Values estimated by a neural network (not calculations).

Ni4Mn13Sn3 in P4/mmm was studied in ML-DFT (PBEsol), where its compression modulus equals 171 GPa.
Mn2GaSi in P4/mmm was studied in ML-DFT (r2SCAN), where its compression modulus equals 117 GPa.
SrGe2Si2As2 in P-3m1 was studied in ML-r2SCAN+rVV10, where its compression modulus equals 66 GPa.
Within ML-DFT (r2SCAN), Ti3CuGa2 in Cmmm is found to have a compression modulus of 129 GPa.
Within ML-DFT (r2SCAN), Ac2CdTl in Fm-3m is found to have a compression modulus of 42 GPa.
Y7Al5Fe in P-62m was studied in ML-DFT (r2SCAN), where its compression modulus equals 61 GPa.
Y14Al7VTe8Se7I36 in C2 was studied in ML-DFT (r2SCAN), where its compression modulus equals 11 GPa.
CdGa2SnN4 in I-4 was studied in ML-DFT (r2SCAN), where its compression modulus equals 163 GPa.
Within ML-DFT (r2SCAN), Sr4CuIn3 in R-3m is found to have a compression modulus of 30 GPa.
Within ML-DFT (r2SCAN), CePd3S4 in Pm-3n is found to have a compression modulus of 113 GPa.
Within ML-DFT (r2SCAN), Ca2As3 in C2/c is found to have a compression modulus of 48 GPa.
BaYPd4In2 in P-6m2 was studied in ML-DFT (r2SCAN), where its compression modulus equals 67 GPa.
Within ML-r2SCAN+rVV10, BaVMn2 in Cmce is found to have a compression modulus of 31 GPa.
MgIn10SnTe12Se6 in P1 was studied in ML-r2SCAN+rVV10, where its compression modulus equals 23 GPa.
TaTi2ZnCo4 in Pmc2_1 was studied in ML-DFT (PBEsol), where its compression modulus equals 202 GPa.
Within ML-r2SCAN+U, CaNiP4O12 in C2/c is found to have a compression modulus of 54 GPa.
Within ML-r2SCAN+rVV10, Cs2Am2Ti2Se9 in R-3m is found to have a compression modulus of 30 GPa.
Within ML-DFT (r2SCAN), Mn5FeIr6 in Cmmm is found to have a compression modulus of 229 GPa.
Within ML-DFT (r2SCAN), Mg12Ni5Ti2O21 in C2 is found to have a compression modulus of 169 GPa.
MoHfBaO6 in I-4 was studied in ML-DFT (r2SCAN), where its compression modulus equals 79 GPa.
MoAl12 in Im-3 was studied in ML-DFT (r2SCAN), where its compression modulus equals 98 GPa.
Within ML-DFT (r2SCAN), PaTa3Si3O12 in C2/c is found to have a compression modulus of 164 GPa.
Within ML-DFT (r2SCAN), Ni15Pd44Be in P4/m is found to have a compression modulus of 186 GPa.
Within ML-DFT (r2SCAN), Hf9Zn2Ag2SbC in P-42m is found to have a compression modulus of 131 GPa.